compound, space group, method, hole eff. mass [m₀]
RbFeCl2F, P4/mmm, ML-r2SCAN+U, 9.2
K2CaUTe4, P2/m, ML-r2SCAN+rVV10, 1.48
NaTa2AgSe6, P-1, ML-r2SCAN meta-GGA, 0.87
SrLa2Cr2O7, I4/mmm, ML-r2SCAN+U, 3.9